Estimates, from a fitted model

# ML-estimated forbidden gap [electron-volts]
Cs3Bi1.8La0.2Br9 | 2.70
O0.03S0.97 | 2.70
Mg2Si0.3Ge0.7 | 0.71
SrSi0.95Ag2Ge0.05S4 | 2.11
GaLi5Te4 | 2.07
InZn2YTe5 (Cmc21) | 1.21
SiH6CI3N | 2.77
BeGeAs2 | 1.44